Within ML-r2SCAN+U, Ga7(PO4)6 (P-1) is found to have a C66 of 49.6 GPa.

Within ML-r2SCAN+U, Cd1 F6 In1 V1 (C2, No. 5) is found to have a C66 of 12.3 GPa.

Within ML-r2SCAN+rVV10, PtAg2In2Ca2 (C2/m) is found to have a C66 of 23.7 GPa.

Ga1 Ru3 Sn2 (Cmmm, No. 65) was studied in ML-r2SCAN meta-GGA, where its C66 equals 77.8 GPa.

Al1 B2 Mg2 Rh5 (P4/mbm, No. 127) was studied in ML-r2SCAN meta-GGA, where its C66 equals 106.9 GPa.

Within ML-r2SCAN meta-GGA, Au4 Ba1 Ir1 (Pmma, No. 51) is found to have a C66 of 29.9 GPa.

Within ML-r2SCAN meta-GGA, Al1 Ca3 Ga1 (Cmcm, No. 63) is found to have a C66 of 32.4 GPa.

Within ML-PBEsol+U, N4 O30 P2 Sr15 (P-1, No. 2) is found to have a C66 of 33.2 GPa.

Within ML-r2SCAN meta-GGA, Ag6 Ba1 Ca1 Pt2 (P1, No. 1) is found to have a C66 of 24.5 GPa.

Within ML-r2SCAN meta-GGA, B2 C6 Ta7 (P4/nbm, No. 125) is found to have a C66 of 227.9 GPa.

Fe3CoB3 (I41/amd) was studied in ML-r2SCAN meta-GGA, where its C66 equals 161.3 GPa.

Within ML-r2SCAN meta-GGA, Cu2 Sr2 Zr1 (Pca21, No. 29) is found to have a C66 of 17.2 GPa.

Ni1 Pt1 V1 Zr1 (Cmme, No. 67) was studied in ML-r2SCAN meta-GGA, where its C66 equals 98.0 GPa.

Ba3 Mo2 O14 Re2 Sr3 (P42/nnm, No. 134) was studied in ML-r2SCAN+U, where its C66 equals 78.7 GPa.

Within ML-r2SCAN+U, Ba1 F6 Ge2 (P21/c, No. 14) is found to have a C66 of 11.0 GPa.

Ag3 Fe1 Ti4 (P4/mmm, No. 123) was studied in ML-r2SCAN meta-GGA, where its C66 equals 36.9 GPa.

Bi1 Ge3 Mn2 Sc6 (C2/m, No. 12) was studied in ML-r2SCAN meta-GGA, where its C66 equals 46.3 GPa.

Mg3 Ni1 O4 (Cm, No. 8) was studied in ML-r2SCAN+U, where its C66 equals 44.7 GPa.

Within ML-r2SCAN meta-GGA, In4 Pd1 Y1 (P42/mnm, No. 136) is found to have a C66 of 31.5 GPa.

Within ML-r2SCAN meta-GGA, Co2 Sc3 Zn1 (P4/mmm, No. 123) is found to have a C66 of 62.6 GPa.

Sr4Au2S (Cmce) was studied in ML-r2SCAN+rVV10, where its C66 equals 13.9 GPa.

Within ML-r2SCAN meta-GGA, B6 Ti5 (Cmmm, No. 65) is found to have a C66 of 213.1 GPa.

Within ML-r2SCAN meta-GGA, Ca2MgNiSn2 (Pm) is found to have a C66 of 33.3 GPa.

Within ML-r2SCAN meta-GGA, O6 Ru2 W1 (P21, No. 4) is found to have a C66 of 175.8 GPa.

Within ML-r2SCAN meta-GGA, Al4 Hf1 Ni2 Sc1 (Amm2, No. 38) is found to have a C66 of 128.6 GPa.

Within ML-r2SCAN meta-GGA, Ge2 Ir2 Sn1 (P4/nmm, No. 129) is found to have a C66 of 59.9 GPa.

Mg3 O9 Ti1 W2 (C2, No. 5) was studied in ML-r2SCAN+U and PBEsol+U, where its C66 equals 78.4 GPa.

Within ML-r2SCAN meta-GGA, Al4 As1 Au7 Ir1 Sc7 (I4mm, No. 107) is found to have a C66 of 62.0 GPa.

Within ML-r2SCAN+rVV10, Sc2 Te5 (Cmcm, No. 63) is found to have a C66 of 16.6 GPa.

Within ML-r2SCAN meta-GGA, Ba2 F2 Se2 Zn1 (P-4m2, No. 115) is found to have a C66 of 25.7 GPa.

Al6 Ca9 Ir4 Pt1 (Cmc21, No. 36) was studied in ML-r2SCAN meta-GGA, where its C66 equals 30.3 GPa.

Ge1 La2 Rh1 (P21/m, No. 11) was studied in ML-r2SCAN meta-GGA, where its C66 equals 22.7 GPa.